Estimates, from a fitted model

Columns: ML-estimated Debye temperature Θ_D [K]; ML-estimated melting point T_m [kelvins]; ML-estimated heat conductivity [W/(m K)]
As$_2$Te$_{0.05}$S$_{2.95}$: 200 593 1.49
Fe0.44Ni0.56: 420 1585 96
La$_3$Co$_3$Bi$_4$ [I$\bar{4}$3d, cubic]: 210 1415 1.35
Sm$_{0.1}$Pr$_{0.9}$Ni$_{0.79}$Bi$_{1.98}$: 190 1370 8.4
Al$_2$SiS: 460 1394 12.5
Ca2Lu3Ni3Sb4: 260 1622 4.85
Fe0.22Ni0.78: 450 1641 112
Al$_{2.96}$Ge$_{0.04}$Ni$_2$: 580 1617 78
YCu0.95Ag0.05As2 [P4/nmm]: 270 1357 18.8
NdRe$_2$GeC: 300 2093 11.9
ZnCu$_3$N: 300 1134 13.0
PtSb$_{1.45}$Sn$_{0.55}$: 250 1249 3.31
SrTaS$_2$: 310 2005 3.99
Fe2Cu2Ru6Pb9O25: 260 1176 1.94
Re$_7$Al$_3$: 390 2536 29.4
Fe0.8Co0.2Ni3N: 380 1301 7.7
Rb$_2$Ce$_2$Sb$_2$S$_9$: 200 1093 0.84
K$_{0.912}$Na$_{0.038}$Ni$_{1.86}$Se$_2$: 210 1160 2.48
PbCu$_2$SnS$_4$: 230 949 0.98
Nb$_{0.91}$Rh$_{0.09}$ [Im$\bar{3}$m, cubic]: 290 2226 29.0
Eu2Cu2In: 200 969 15.0
TiPPd: 370 1733 5.5
KCo$_2$Sb$_2$: 210 1166 11.7
Tm$_5$AgPb$_3$: 180 1556 9.3